Machine-learning estimates for possibly hypothetical materials (not simulated directly).

Crystal, Symmetry, System, Functional, Remark, Result
CuHPO4, R-3, (02-21) surface, ML-r²SCAN, -, valence band maximum below the vacuum level 7.34 eV
ScH2 on InGaP2(001), -, -, ML-r2SCAN with HSE06 band edges, this method failed a lab check, electron injection barrier 0.59 eV
a-SiO2/a-HfO2 interface with Sr–Th oxide interlayer (cation ratio 50:50), -, -, ML-r²SCAN, a learned potential made the glass; this method failed a lab check; the HfO2 is largely crystalline, threshold voltage shift ΔV_th -0.797 V
"In0.8125Ga0.1875As0.625P0.375/In0.0625Al0.3125Ga0.625As0.125Sb0.875 heterostructure, (001) orientation, at the in-plane lattice constant of InP", -, -, ML-HSE06 + spin-orbit coupling, this method failed a lab check, ΔE_c (second layer relative to the first layer) 0.89 eV
Gd2ZrO5, Cmc2_1, -, ML-r2SCAN0, without LO-TO splitting, highest-frequency Γ mode without LO–TO splitting 721 1/cm
PbZrO3/Y0.5Bi0.5ScO3 on PbSnO3(001), -, -, an ML model of a dielectric-dependent hybrid + spin-orbit coupling, this method failed a lab check, ΔE_c (second layer relative to the first layer) 0.58 eV
LiCaSb, F-43m, Se_i, "an ML model of the study of a defect (r2SCAN+rVV10, against HSE06's band edges)", further charges may be stable, "energy of formation of the defect with the Fermi energy at the gap centre, in the growth limit that favours it 2.17 eV"
Pt8Cu3Ag5, R-3m, (0001) surface, ML-r2SCAN+rVV10, -, E_vac − E_F 5.29 eV